Machine-learning estimates, not calculations

1. B4 ZnO, Sn replacing a Zn atom beside Ca replacing a Zn atom: ML-HSE06 binding energy when E_F lies at the valence band's top 0.08 eV